These calculated values have been blurred a little, so none is exact.

The approximate hybrid DFT (HSE06) data give the binding energy of the complex for EF at the VBM (energy released on pairing) for Sb on Si's site next to interstitial Cl in diamond cubic Si (Fd-3m) (remark: Sb_Si–Cl_i(+2) is lower with its parts further apart) as about -0.64 eV.
For a silicon–titanium defect pair (Si_N–Ti_Si) in beta-Si3N4 (P63/m, hexagonal), the binding energy of the complex for (Si_N-Ti_Si)× formed from Si_N• + Ti_Si′ (energy released on pairing) expected from approximate DFT (r2SCAN) is about 1.77 eV.
Evaluating the binding energy of the complex for (Si_Ge-O_i)× formed from Si_Ge× + O_i× (energy released on pairing) for a silicon–oxygen defect pair (Si_Ge–O_i) in Ge with approximate DFT (r2SCAN) gives about 0.77 eV.
Density functional theory with approximate PBE0 puts the binding energy of the complex for (Si_Hf-Si_Hf)′′′′ formed from Si_Hf′′ + Si_Hf′′ (energy released on pairing) for Si on Hf's site next to Si on Hf's site in HfSiO4 (I41/amd) (remark: some electrons of Si_Hf–Si_Hf(-4) may be the host's own; Si_Hf–Si_Hf(-4) may not be converged) at about 0.79 eV.
The approximate hybrid DFT (HSE06) prediction for the binding energy of the complex for EF at the CBM (energy released on pairing) of a tantalum–vacancy defect pair (Ta_Hf–Va_O) in ordered Hf0.5Zr0.5O2 (Pc, monoclinic, ordered mixed crystal) (remark: some electrons of Ta_Hf–v_O(-5) may be the host's own; Ta_Hf–v_O(-5) may not be converged; some electrons of Ta_Hf(-4) may be the host's own) is 0.41 eV.
